Si0.625Ge0.375/In0.3125Al0.6875As on AlAs0.9375P0.0625(001); ML-HSE06+SOC (remark: this method failed a lab check); barrier height for electrons going from Si0.625Ge0.375 to In0.3125Al0.6875As: 0.46 eV
interface of SiGe (90.625% Ge) with SiGe (68.75% Ge), strained to Si0.65625Ge0.34375 (110); ML-HSE06+SOC (remark: this method failed a lab check); barrier height for electrons going from Si0.09375Ge0.90625 to Si0.3125Ge0.6875: -0.04 eV
interface of Sn with AlP, strained to GaAs (001); ML-HSE06+SOC (remark: this method failed a lab check); barrier height for electrons going from Sn to AlP: -0.38 eV
interface of AlAsSb (56.25% Sb) with AlAs, strained to GaAs (001); ML-HSE06+SOC (remark: this method failed a lab check); barrier height for electrons going from AlAs0.4375Sb0.5625 to AlAs: 0.07 eV
interface of InAs with In0.625Al0.375As0.875Sb0.125, strained to InAs (001); ML-HSE06+SOC (remark: this method failed a lab check); barrier height for electrons going from InAs to In0.625Al0.375As0.875Sb0.125: 0.46 eV
InP/AlAs on InP(001); ML-HSE06+SOC (remark: this method failed a lab check); barrier height for electrons going from InP to AlAs: 0.33 eV
AlSb/AlAs on GaAs(001); ML-HSE06+SOC (remark: this method failed a lab check); barrier height for electrons going from AlSb to AlAs: 0.16 eV
interface of InGaSb (12.5% In) with In0.75Ga0.25As0.75Sb0.25, strained to InP (001); ML-HSE06+SOC (remark: this method failed a lab check); barrier height for electrons going from In0.125Ga0.875Sb to In0.75Ga0.25As0.75Sb0.25: -0.81 eV
interface of In0.375Al0.4375Ga0.1875As with In0.5625Al0.1875Ga0.25As, strained to GaAs (001); ML-HSE06+SOC (remark: this method failed a lab check); barrier height for electrons going from In0.375Al0.4375Ga0.1875As to In0.5625Al0.1875Ga0.25As: -0.33 eV
In0.875Ga0.125As/In0.4375Al0.5Ga0.0625As0.6875P0.3125 on Ge(110); ML-HSE06+SOC (remark: this method failed a lab check); barrier height for electrons going from In0.875Ga0.125As to In0.4375Al0.5Ga0.0625As0.6875P0.3125: 0.69 eV
CdS0.3125Te0.6875/InAs on In0.375Al0.625As(001); ML-HSE06+SOC (remark: this method failed a lab check); barrier height for electrons going from CdS0.3125Te0.6875 to InAs: -0.53 eV
interface of HgMgTe (56.25% Hg) with HgCdTe (31.25% Hg), strained to CdTe (001); ML-HSE06+SOC (remark: this method failed a lab check); barrier height for electrons going from Hg0.5625Mg0.4375Te to Hg0.3125Cd0.6875Te: -0.12 eV
InAs0.9375Sb0.0625/Al0.6875Ga0.3125Sb on InAs(001); ML-HSE06+SOC (remark: this method failed a lab check); barrier height for electrons going from InAs0.9375Sb0.0625 to Al0.6875Ga0.3125Sb: 1.37 eV
In0.25Ga0.75As/Hg0.5Zn0.1875Cd0.3125Se on Hg0.625Cd0.375S(001); ML-HSE06+SOC (remark: this method failed a lab check); barrier height for electrons going from In0.25Ga0.75As to Hg0.5Zn0.1875Cd0.3125Se: -0.51 eV
In0.75Al0.25As/AlAs0.25P0.75 on InP(001); ML-HSE06+SOC (remark: this method failed a lab check); barrier height for electrons going from In0.75Al0.25As to AlAs0.25P0.75: 0.14 eV
interface of In0.375Ga0.625As0.9375Sb0.0625 with AlSb, strained to Zn0.625Cd0.375Se (001); ML-HSE06+SOC (remark: this method failed a lab check); barrier height for electrons going from In0.375Ga0.625As0.9375Sb0.0625 to AlSb: 0.70 eV
InP/In0.3125Al0.1875Ga0.5P on GaAs(001); ML-HSE06+SOC (remark: this method failed a lab check); barrier height for electrons going from InP to In0.3125Al0.1875Ga0.5P: 0.41 eV
interface of SiGe (87.5% Ge) with AlGaAs (93.75% Al), strained to Ge (110); ML-HSE06+SOC (remark: this method failed a lab check); barrier height for electrons going from Si0.125Ge0.875 to Al0.9375Ga0.0625As: 0.06 eV
interface of Al0.75Ga0.25As0.1875P0.5625Sb0.25 with Al0.875Ga0.125As0.5P0.5, strained to AlAs (110); ML-HSE06+SOC (remark: this method failed a lab check); barrier height for electrons going from Al0.75Ga0.25As0.1875P0.5625Sb0.25 to Al0.875Ga0.125As0.5P0.5: -0.05 eV
interface of AlGaAs (75% Al) with In0.1875Al0.75Ga0.0625P, strained to InP (001); ML-HSE06+SOC (remark: this method failed a lab check); barrier height for electrons going from Al0.75Ga0.25As to In0.1875Al0.75Ga0.0625P: -0.28 eV
interface of Si with AlPSb (25% Sb), strained to Ge (110); ML-HSE06+SOC (remark: this method failed a lab check); barrier height for electrons going from Si to AlP0.75Sb0.25: 0.28 eV
interface of HgMgSe (31.25% Hg) with Ge, strained to InP (001); ML-HSE06+SOC (remark: this method failed a lab check); barrier height for electrons going from Hg0.3125Mg0.6875Se to Ge: -0.09 eV
interface of In0.5625Ga0.4375As0.75Sb0.25 with In0.75Al0.25As0.75Sb0.25, strained to AlP (001); ML-HSE06+SOC (remark: this method failed a lab check); barrier height for electrons going from In0.5625Ga0.4375As0.75Sb0.25 to In0.75Al0.25As0.75Sb0.25: -0.03 eV
interface of SiGe (56.25% Ge) with Al0.5625Ga0.4375As0.9375Sb0.0625, strained to Si0.125Ge0.875 (001); ML-HSE06+SOC (remark: this method failed a lab check); barrier height for electrons going from Si0.4375Ge0.5625 to Al0.5625Ga0.4375As0.9375Sb0.0625: 0.41 eV